Estimates from a network trained on simulations for materials that may not exist

[ML-r2SCAN] Ca15Pa10Zn4Pd5Ru6 (Pm): spectral reflectance R(λ) at 450 nm = 50.2 %
[ML-r2SCAN] NdGaO3 (P63cm) (remark: 4f moments left out): net magnetization = 0.000 Bohr magnetons per atom
[ML-r2SCAN] NiPtGa (I41/amd): ρλ figure of merit along the worst transport axis = 15.1 ×10⁻¹⁶ Ω m²
[ML-r2SCAN] rhombohedral V4In3BaO12 (R-3m, No. 166): net magnetization = 0.329 Bohr magnetons per atom